## film of cubic ZrIr$_3$(110) on hexagonal Mg(0001)
ML-r²SCAN+rVV10 results
remark: this method failed a lab check
work of interfacial separation: 3.81 J/m^2